# Properties predicted by machine learning for possibly hypothetical materials

| formula | symmetry | method | static εr |
|---|---|---|---|
| Sr3CoSbS7 | I4mm, No. 107 | ML-r²SCAN+U and HSE06 | 17 |